Calculated results with some random noise added

Calculations on diffusing Br interstitials in charge state +1 in HfO2 (polar orthorhombic) with approximate r2SCAN yield a migration energy (along [1 0 0]) of 1.27 eV.
Calculations on the 1NN complex of a single Si atom replacing Hf with substitutional La on the Zr site in Hf0.5Zr0.5O2 in hafnia's polar orthorhombic form, with Hf and Zr in alternate (001) planes with approximate HSE06 (remark: the host may rearrange around La_Zr–Si_Hf(+2); the host may rearrange around La_Zr(+1)) yield an energy released by the reaction La_Zr(+1) + Si_Hf(+1) → La_Zr–Si_Hf(+2) of 0.76 eV.
Calculations on a Sc atom occupying a Ga site next to a Ga_i interstitial in α-GaN with approximate HSE06 (remark: Sc_Ga–Ga_i(+1) has rearranged away from the named sites; the host may rearrange around Sc_Ga–Ga_i(-1)) yield a location of ε(+1/-1) above the valence band edge of 2.67 eV.
Calculations on the Ta interstitial [+5] in Al2O3 (θ-phase) with approximate HSE06 (remark: r2SCAN's barrier changed by +0.77 eV from the smaller supercell to the larger, so it may not be converged in the cell's size; In r2SCAN a form with the displaced host atom further from the guest, or the host further rearranged, lies up to 0.3 eV below the lowest compact form; The r2SCAN search in 240 sites also met a path whose top is at only about 2.1 eV) yield a rate-limiting migration barrier (along [0 1 0]) of 2.37 eV.